Nominal ML-estimated bulk modulus of ZnSrGe2O6: 75 gigapascals